# Surrogate-model predictions for real and hypothetical materials (not first-principles results)

Calculations on MgCd2TeO6 (space group P21/c) (at 300 K) with ML-r²SCAN yield a volumetric heat capacity at constant volume of 2.77 MJ/(m³ K).
Calculations on C15H15N3S (space group P-1) with ML-r²SCAN+rVV10 yield an energy offset of the second conduction band from the first of 0.07 eV.
Calculations on MoW3Nb2 (space group Cmmm) with ML-r²SCAN yield a N(E_F) of 0.431 per eV per atom.
Calculations on SrK4Sb2Br12 (space group R-3m) with ML-r²SCAN+U+rVV10 shifted to the HSE06 gap yield a direct absorption onset at α = 10 μm⁻¹ of 3.48 eV.